Values estimated by a neural network for known or invented materials:

When a LaZn$_{5}$/3C-SiC(110) Schottky junction is calculated with ML-r2SCAN with HSE06 band edges (remark: this method failed a lab check), the electron injection barrier is 0.7 eV.